Estimated by a model fitted to DFT

* germanium, interstitially diffusing Mg in charge state 0: surrogate r2SCAN long-range migration barrier 1.09 eV
* Si2N2O (Cmc21), Ru migration by the interstitial mechanism, orthorhombic, charge 0: ML-r2SCAN migration energy 0.7 eV
* TiC (Fm-3m), Cu_C + V_C complex, rock-salt: ML-estimated r2SCAN migration barrier 4.23 eV
* In2O3 (Ia-3), -4 state of Mn on In moving with a neighbouring V_In, bixbyite: estimated HSE06 kinetic barrier to long-range diffusion 2 eV